These calculated values have been blurred a little, so none is exact

approximate HSE06 gives an O_N substitution next to a vacant N site in orthorhombic Si2N2O (remark: O_N–v_N(+4) can rearrange into a lower defect; O_N–v_N(+4) may not be converged; at or just beyond a band edge in HSE06) a thermodynamic +4/+2 level above the valence band of -0.28 eV.